A fitted model's guesses for materials that may not exist:

Compound  Space group  Method  Interband ε2 (1.25 eV)
intermetallic La2Ag3AuZn4  P-4m2  ML-r²SCAN  24.9